A fitted model's guesses for real and hypothetical materials

At the ML-r2SCAN+U level, ZnInCrO4 in Imma shows a highest phonon frequency ω_max of 659 cm⁻¹.
At the ML-r²SCAN level, SrPdZn2Al in Imm2 shows a maximum plasma energy ħω_p of 6.13 eV.
At the ML-r2SCAN+rVV10 level, C16H24MnN6O10Se4 in P-1 shows a spacing between the uppermost valence band and the next one of like spin of 0.245 eV.
According to ML-r2SCAN+rVV10, Sr3Y2Mg3Cu7Ge7 in P3m1 has a lowest plasma frequency ωp of 1.77 eV.